Surrogate-model predictions

{"compound": "Hf0.5Zr0.5O2 in hafnia's polar orthorhombic form, with Hf and Zr in alternate (001) planes", "system": "mobile interstitial Cr [+1]", "method": "surrogate r2SCAN", "activation energy for migration [eV]": 2.21}
{"compound": "rutile TiO2", "system": "La_Ti-P_Ti complex", "method": "ML-predicted HSE06", "remark": "shallow levels aren't counted", "0/-1 ionization level above the VBM [eV]": 3.18}
{"compound": "wurtzite AlN", "system": "Ti_Al substitution paired with an extra, interstitial cobalt atom", "method": "estimated HSE06", "binding energy for E_F pinned at the valence band's top [eV]": -1.32}
{"compound": "α-Al2O3", "space_group": "R-3c", "system": "Al on O's site next to F on O's site", "method": "estimated HSE06", "binding energy (positive if they attract) (between neutral defects) [eV]": 4.41}
{"compound": "MgO", "space_group": "Fm-3m", "system": "nearest-neighbour configuration of As at a site normally held by Mg and a single F atom replacing O", "method": "surrogate HSE06", "remark": "shallow levels aren't counted", "position of the +4/+3 level above the VBM [eV]": 1.49}
{"compound": "cubic diamond (C)", "system": "complex of an Al atom occupying a C site and a Co interstitial", "method": "ML-HSE06", "binding energy of the pair in charge state +1 [eV]": 1.07}
{"compound": "3C-SiC", "system": "substitutional Sn on the C site directly beside substitutional Mg on the C site", "method": "estimated HSE06", "binding energy at E_F = the conduction band's bottom [eV]": 0.24}
{"compound": "hafnon, HfSiO4", "system": "single Y atom replacing Hf and La at a site normally held by Si side by side", "method": "surrogate HSE06", "remark": "shallow levels aren't counted", "(0/-1) level measured from the valence band maximum [eV]": 1.35}
{"compound": "bixbyite In2O3", "system": "manganese atom at an interstitial site beside a beryllium atom occupying an indium site", "method": "surrogate HSE06", "binding energy (positive if they attract) (Be_In(0) + Mn_i(+3) → Be_In–Mn_i(+3)) [eV]": 2.42}
{"compound": "diamond-cubic Ge", "space_group": "Fd-3m", "system": "Sb substituting for Ge paired with a C_i interstitial", "method": "ML-predicted HSE06", "binding energy for Sb_Ge(+1) + C_i(-1) + e⁻ → Sb_Ge–C_i(-1) [eV]": 0.55}
{"compound": "GaAs", "space_group": "F-43m", "system": "O_As + V_As complex, q = -2, zinc-blende", "method": "ML-estimated r2SCAN", "migration barrier [eV]": 2.51}
{"compound": "ZrO2", "space_group": "P42/nmc", "system": "Sb migration by the vacancy mechanism, tetragonal, on Zr's site, paired with a vacancy of Zr, charge -3", "method": "ML-r2SCAN", "migration energy [eV]": 3.18}
{"compound": "cuprite (Cu2O)", "system": "first-neighbour pair formed by the F_i defect and Nb on the Cu sublattice", "method": "ML-predicted HSE06", "binding energy evaluated at mid-gap [eV]": 1.35}
{"compound": "In0.5Ga0.5As, with In and Ga in alternate (001) planes (the real alloy is mostly random)", "system": "nearest-neighbour configuration of Y at a site normally held by Ga and a single Ba atom replacing Ga", "method": "ML-estimated HSE06", "remark": "shallow levels aren't counted", "transition level above valence band (0/-1) [eV]": 0.28}
{"compound": "BAs", "system": "Pt interstitial in the 0 charge state, zinc-blende", "method": "ML-HSE06", "rate-limiting migration barrier [eV]": 1.18}
{"compound": "B4 ZnO", "system": "nearest-neighbour configuration of one Ag atom in place of a host Zn atom and the C_i defect", "method": "estimated HSE06", "fixed-charge binding energy (q = 0) [eV]": 1.19}